Q: What does ML-r2SCAN with HSE06 band edges give for Al vacancy in Al31RhO48 (R3) (remark: further charges may be stable)?
A: The trap level Et − Ev (0/+1) is 0.5 eV.

Task: estimate the ML-r2SCAN with HSE06 band edges result for W substituting for Ta in Ba4O9Ta2 (P6_3/m) (remark: further charges may be stable).
Answer: trap level Et − Ev (0/+1) 4.1 eV

Q: What does ML-hybrid DFT (HSE06) give for Te on N's site in Mg3MoN4 (Pmn21) (remark: further charges may be stable)?
A: The trap level Et − Ev (0/+1) is 3.2 eV.

Task: estimate the ML-hybrid DFT (HSE06) result for H substituting for O in O11Se2V2 (C2/c) (remark: further charges may be stable).
Answer: trap level Et − Ev (0/+1) 2.1 eV

Q: What does ML-r2SCAN+rVV10 with HSE06 band edges give for I substituting for Te in Rb2Te (Fm-3m) (remark: further charges may be stable)?
A: The trap level Et − Ev (0/+1) is 2.6 eV.

Task: estimate the ML-r2SCAN with HSE06 band edges result for N substituting for O in CoO6Sr2Ta (Fm-3m) (remark: further charges may be stable).
Answer: trap level Et − Ev (0/+1) 1.6 eV

Task: estimate the ML-r2SCAN with HSE06 band edges result for Cl on O's site in BaZr2O5 (Pnma) (remark: further charges may be stable).
Answer: trap level Et − Ev (0/+1) 4.7 eV

Q: What does ML-PBE0 give for Cr substituting for Hf in HfO2 (Pca2_1) (remark: further charges may be stable)?
A: The trap level Et − Ev (0/+1) is 1.1 eV.

Q: What does ML-r2SCAN+rVV10 with HSE06 band edges give for a Mo vacancy defect in MoS4W (P-6m2) (remark: further charges may be stable)?
A: The trap level Et − Ev (0/+1) is 0.0 eV.

Q: What does ML-r2SCAN with HSE06 band edges give for a H interstitial defect in MoO3 (P2_1/c) (remark: further charges may be stable)?
A: The trap level Et − Ev (0/+1) is 2.8 eV.

Task: estimate the ML-r2SCAN with HSE06 band edges result for N substituting for O in B3FMg5O9 (Pnma) (remark: further charges may be stable).
Answer: trap level Et − Ev (0/+1) 0.1 eV

Q: What does ML-r2SCAN+rVV10 with HSE06 band edges give for interstitial H in Li3NbS4 (P-43m) (remark: further charges may be stable)?
A: The trap level Et − Ev (0/+1) is 2.2 eV.